Estimated by a model fitted to DFT

Compound; Symmetry; Case; Method; Binding energy (positive if they attract) (Ag_Hf(-1) + La_Hf(-1) → Ag_Hf–La_Hf(-2)) [eV]
hafnia; Pca2₁; defect pair of a silver atom occupying a hafnium lattice site and a lanthanum atom occupying a hafnium lattice site (Ag(Hf)–La(Hf)); ML-predicted HSE06 hybrid DFT; 0.45